# Properties predicted by machine learning

## Lu (0001) contact on NiO (100)
ML-r²SCAN+rVV10 with HSE06 band edges results
remark: this method failed a lab check
electron Schottky barrier: 2.17 eV

## monolayer HfS2 on WSi2(110)
ML-r²SCAN+rVV10 with HSE06 band edges results
remark: this method failed a lab check
electron Schottky barrier: 0.30 eV